Surrogate-model predictions

Crystal; Space group; Case; Method; Result
diamond-cubic Ge; Fd-3m; complex of tellurium on the germanium site and substitutional zinc on the germanium sublattice; estimated HSE06; binding energy (positive if they attract) (between neutral defects) 2.95 eV
wurtzite AlN; P63mc; nearest-neighbour configuration of As substituting for N and Ti substituting for Al; ML-estimated HSE06; energy gain upon As_N(0) + Ti_Al(-1) → As_N–Ti_Al(-1) 0.68 eV
α-Al2O3; -; C on the Al sublattice with substitutional Li on the Al site as its nearest neighbour; estimated HSE06; binding energy at E_F = mid-gap 1.63 eV
4H-SiC; -; extra, interstitial F atom beside substitutional I on the Si sublattice; ML-predicted HSE06; binding energy for I_Si(+2) + F_i(-1) → I_Si–F_i(+1) 1.55 eV
wurtzite ZnO; -; Be on Zn's site next to Si on Zn's site; ML-predicted HSE06; binding energy at E_F = the conduction band's bottom 0.03 eV
bulk 2H-MoS2; -; Re atom occupying a Mo site next to substitutional Zn on the Mo sublattice; ML-HSE06; E_B (neutral) 1.35 eV
β-Si3N4; -; substitutional Ti on the Si site next to a single Sr atom replacing Si; estimated HSE06; defect-pair binding energy for Sr_Si(0) + Ti_Si(0) → Sr_Si–Ti_Si(0) 0.68 eV
argutite (GeO2); -; Mo on the Ge sublattice directly beside the O vacancy; ML-estimated HSE06; binding energy associated with Mo_Ge(+2) + v_O(+2) → Mo_Ge–v_O(+4) -1.51 eV
HfZrO4; Pc; S_O-Ta_Hf pair, an ordered alloy; surrogate HSE06; binding energy (positive if they attract) (S_O(0) + Ta_Hf(-3) → S_O–Ta_Hf(-3)) 0.95 eV
bixbyite Sc2O3; -; complex of S at an O site and an extra, interstitial Li atom; estimated HSE06; binding energy (positive if they attract) (S_O(+2) + Li_i(+1) → S_O–Li_i(+3)) -0.25 eV
bulk 2H-WS2; -; Se on S's site next to Si on S's site; surrogate HSE06; binding energy, neutral complex from neutral partners 0.09 eV
rutile (TiO2); -; Zr on Ti's site next to interstitial Mn; surrogate HSE06; binding energy of the pair in charge state +4 0.06 eV
diamond; -; Te_C-Cr_i pair; ML-estimated HSE06; E_B (neutral) 2.7 eV
m-ZrO2; -; Li on Zr's site next to Sn on Zr's site; ML-HSE06; binding energy associated with Li_Zr(-1) + Sn_Zr(0) → Li_Zr–Sn_Zr(-1) 0.34 eV
wurtzite GaN; -; Y_Ga substitutional defect as a nearest neighbour of the F interstitial; surrogate HSE06; binding energy (positive if they attract) (Fermi level at the valence band's top) 0.55 eV
2H-WSe2; -; Ta in place of one W atom next to a Se interstitial; ML-estimated HSE06; neutral complex dissociation energy 0.42 eV
zinc-blende InP; -; Ga on In's site next to Ga on In's site; ML-HSE06; association energy for Ga_In(0) + Ga_In(0) → Ga_In–Ga_In(0) -0.06 eV
zinc-blende GaP; -; H_i-Mn_i pair; ML-estimated HSE06; binding energy with the Fermi level at mid-gap 1.22 eV
hexagonal La2O3; P-3m1; N_O-Ti_La pair; ML-predicted HSE06; binding energy for all-neutral constituents 2.06 eV
zinc-blende ZnS; -; beryllium at a zinc site next to scandium on the zinc site; ML-estimated HSE06; binding energy in the neutral charge state 0.19 eV
zinc-blende CdTe; F-43m; F_Te-In_Cd pair; surrogate HSE06; binding energy with pair and constituents neutral 0.85 eV
ZrSiO4; I41/amd; Co at an interstitial site and the Mg-on-Zr substitution side by side; ML-HSE06; association energy for Mg_Zr(0) + Co_i(+2) → Mg_Zr–Co_i(+2) 2.01 eV
monoclinic HfO2; -; In substituting for Hf immediately neighbouring one Y atom in place of a host Hf atom; surrogate HSE06; binding energy when E_F lies at the conduction band's bottom -0.15 eV
zinc-blende AlAs; -; Cl_As-N_As complex; surrogate HSE06; neutral binding energy 0.44 eV